- SrMg2VF8 in Cmmm, at 300 K: ML-r2SCAN+U lattice contribution to thermal conductivity in the isotopically pure limit 5.3 W/m·K